Estimates, from a fitted model

K1.94Rb0.06HfI6 exhibits an ML-estimated energy gap of 2.53 electron-volts. FeNbP exhibits an ML-estimated Debye temperature of 639 K.